| Crystal | Functional | Remark | Schottky barrier Φ_n [eV] |
|---|---|---|---|
| monoclinic Bi2In4S9 (001) with a trigonal SiTe2 (0001) overlayer | ML-r²SCAN+rVV10 with HSE06 band edges | this method failed a lab check | 1.26 |
| orthorhombic P (010) with a hexagonal Ti (0001) overlayer | ML-r²SCAN+rVV10 with HSE06 band edges | this method failed a lab check | 0.26 |
| trigonal CaCd2Sb2 (10-11) with a rhombohedral Bi (0001) overlayer | ML-r²SCAN+rVV10 with HSE06 band edges | this method failed a lab check | 0.68 |
| cubic antiperovskite K3OI (100) with a CuAu-type NbIr (110) overlayer, coincidence cell 2 | ML-r²SCAN+rVV10 with HSE06 band edges | this method failed a lab check | -0.12 |
| orthorhombic ThS2 (011) with a face-centered cubic Pt (110) overlayer | ML-r²SCAN+rVV10 with HSE06 band edges | this method failed a lab check | 0.44 |
| hexagonal GaN (10-10) with a cubic AuZn (111) overlayer | ML-r²SCAN+rVV10 with HSE06 band edges | this method failed a lab check | 1.33 |
| Fm-3m Rh(110) on P63/mmc ScAl3C3(0001) | ML-r²SCAN+rVV10 with HSE06 band edges | this method failed a lab check | 0.67 |
| orthorhombic ScAlN2 (110) [wurtzite (10-10)] with a rhombohedral Ni3Se2 (01-12) overlayer | ML-r²SCAN+rVV10 with HSE06 band edges | this method failed a lab check | 2.43 |